Learned estimates of DFT results for known or invented materials

Formula, Symmetry, Functional, Remark, Result
YBiCdO4, C2/m, ML-HSE06, -, estimated energy gap 3.08 eV
EuBi2, "Pma2, orthorhombic", ML-PBEsol with spin–orbit coupling, -, bulk resistivity at room temperature 89 μΩ cm
Na2ScCrO4, P2/m, ML-r2SCAN+U, -, mh 4.6 m0
SrCa2IrO6, "P21/c, monoclinic", ML-r2SCANh, without LO-TO splitting, ω_max(Γ) 743 cm^-1